## Tl5AcSe4 (space group C2/m)
ML-r2SCAN meta-GGA results
incompressibility: 19.6 GPa

## Er4MoN4 (space group P4/nmm, no. 129)
ML-r2SCAN meta-GGA results
incompressibility: 185 GPa

## Ba7B30 (space group P4/mmm)
ML-DFT (PBEsol) results
incompressibility: 91 GPa

## Cu4O (space group I-43d, no. 220)
ML-r2SCAN meta-GGA results
incompressibility: 133 GPa

## BaCl2O6 (space group Fdd2, no. 43)
ML-r2SCAN meta-GGA results
incompressibility: 29.3 GPa

## Sb3ScTe6 (space group R-3m, no. 166)
ML-r2SCAN meta-GGA results
incompressibility: 21.5 GPa

## CaCu4GaNb2 (space group P-3m1, no. 164)
ML-DFT (PBEsol) results
incompressibility: 108 GPa

## La5W2S12 (space group P21)
ML-r²SCAN+U results
incompressibility: 66 GPa

## AsBaErNi2 (space group P2_1/m, no. 11)
ML-r2SCAN meta-GGA results
incompressibility: 61 GPa

## CaS2Sr (space group R-3m, no. 166)
ML-r²SCAN+rVV10 results
incompressibility: 58 GPa

## C3Er3FeGe5V4 (space group P321, no. 150)
ML-r2SCAN meta-GGA results
incompressibility: 137 GPa

## OsTaV2 (space group Fm-3m, no. 225)
ML-r2SCAN meta-GGA results
incompressibility: 261 GPa

## Al4BaMn (space group Pmma, no. 51)
ML-DFT (PBEsol) results
incompressibility: 55 GPa

## C4Hf3Nb (space group Cmmm, no. 65)
ML-r2SCAN meta-GGA results
incompressibility: 269 GPa

## TaSi2Ni2Mo (space group P21/m)
ML-r2SCAN meta-GGA results
incompressibility: 240 GPa

## Ga2AsN (space group P-4m2)
ML-r²SCAN+rVV10 results
incompressibility: 115 GPa

## InLa6Te5 (space group C2/m, no. 12)
ML-r²SCAN+rVV10 results
incompressibility: 56 GPa

## Bi4Pr3S8 (space group C2/m, no. 12)
ML-r2SCAN meta-GGA results
incompressibility: 51.4 GPa

## Ga2PdRhSr (space group I-4m2, no. 119)
ML-r2SCAN meta-GGA results
incompressibility: 81 GPa

## Mg16Pt7Zr6 (space group Fm-3m, no. 225)
ML-r2SCAN meta-GGA results
incompressibility: 96 GPa

## FFeLiMoO4 (space group P-1, no. 2)
ML-r²SCAN+U results
incompressibility: 66 GPa

## Ca5F6HgO6W (space group P1, no. 1)
ML-r2SCAN meta-GGA results
incompressibility: 99 GPa

## CsGa3Th3Te3 (space group P-31m)
ML-r2SCAN meta-GGA results
incompressibility: 35.6 GPa

## OsRhTa (space group P6_3/mmc, no. 194)
ML-r2SCAN meta-GGA results
incompressibility: 307 GPa